Approximate values: calculated results with some random noise added.

[approximate r²SCAN] The metastable transition level above valence band (+2/+1) for a N dopant on an O site in B1 MgO is about -0.92 eV.
The approximate HSE06 metastable transition level below conduction band (+5/+4) for N on O's site next to Ta on Hf's site in HfO2 (Pca21) is about 5.34 eV.
For O on N's site next to a vacancy of N in beta-Si3N4 (P63/m), the binding energy (positive if they attract) (Fermi level at mid-gap) expected from approximate HSE06 is 1.07 eV.
The approximate HSE06 value of the migration barrier (within the (0 0 1) plane) for the Sn–vacancy pair moving on the Al sublattice in corundum Al<sub>2</sub>O<sub>3</sub> (q = -2) (remark: 1 of the search's elastic bands or relaxations gave no result, which could hide a lower path) is about 2.31 eV.
Approximate HSE06 predicts the migration barrier (in all three dimensions) for Ar migration by the interstitial mechanism in Y3Al5O12 (Ia-3d, garnet, charge 0) (remark: In r2SCAN a form with the displaced host atom further from the guest, or the host further rearranged, lies up to 0.5 eV below the lowest compact form) to be about 0.09 eV.
Next is a Sr dopant on a Hf site paired with a Sr dopant on a Hf site in HfZrO<sub>4</sub> (Pc, ordered arrangement of the alloy atoms) (remark: the host may rearrange around Sr_Hf–Sr_Hf(+1); a lower state of Sr_Hf–Sr_Hf(+1) may be missing; the host may rearrange around Sr_Hf–Sr_Hf(0)), where approximate HSE06 puts the transition level below conduction band (+1/0) at 4.53 eV.
The approximate r²SCAN number for the transition level above valence band (+1/-1) of an interstitial H atom in hexagonal La<sub>2</sub>O<sub>3</sub> is about 2.84 eV.
